Formula	Symmetry	Case	Functional	Remark	Result
Sr2Au	Pnma	neutral Sr vacancy, Sr-rich	ML-r²SCAN	-	formation enthalpy 1.3 eV
monolayer InSe on AuIn2(111)	-	-	ML-r2SCAN+rVV10	-	energy per unit area to separate the interface into unrelaxed slabs 0.3 J m-2
AgZnAsS$_3$	Cc	at 300 kelvin	ML-r²SCAN	-	κ$_L$ (isotopically pure) 0.8 W/m·K
V14MoRu	P4/mmm	-	ML-r²SCAN	-	formation energy -0.1 eV/atom
ordered Ga$_{0.5}$In$_{0.5}$F$_3$	Fm$\bar{3}$m	-	ML-r²SCAN	-	formation energy -2.9 eV/atom
NiGdF$_5$	C2/c	-	ML-r2SCAN+U	-	hole effective mass m$_h$* 13 m0
Ti$_2$MoC$_2$	C2/m	(20$\bar{3}$) facet	ML-r²SCAN	-	surface formation energy 2.1 J m-2
TiCuZn2	F-43m	-	ML-r2SCAN, from the Fermi surface	-	average plasma frequency ω$_p$ 4.8 eV
Ca$_3$AlP$_3$	Cmce	-	ML-r2SCAN+rVV10	-	hole effective mass m$_h$* 1.0 m0
LaTe/ZnSe(001) interface	-	-	ML-r²SCAN	-	γ$_{int}$ -0.8 J m-2
Sb(0001) on top of TiSi$_2$(010) (C49 structure)	-	-	ML-r2SCAN+rVV10	this method failed a lab check	separation work 0.9 J m-2
Mg$_3$Al$_2$Zn$_2$HgS$_8$	I$\bar{4}$2m	-	ML-r²SCAN	-	formation energy -1.2 eV/atom
Bi(0001) on ZrO2(001) (tetragonal zirconia structure)	-	-	ML-r2SCAN+rVV10	this method failed a lab check	separation work 0.4 J m-2
Td-WTe$_2$/1L α-In$_2$Se$_3$ (octahedral In down) contact	-	-	ML-r2SCAN+rVV10 with HSE06 band edges	this method failed a lab check	E$_c$ − E$_F$ at the interface -0.2 eV
amorphous TiO$_2$-HfO$_2$-Ta$_2$O$_5$ (molar ratio 65.6:26.9:7.5)	-	-	ML-r2SCAN+rVV10	a learned potential made the glass	volumetric mass density 6.0 g/cm^3
CrB-type TaB(001) on tetragonal SnO$_2$(110)	-	-	ML-r2SCAN+rVV10 with HSE06 band edges	this method failed a lab check	E$_c$ − E$_F$ at the interface -0.3 eV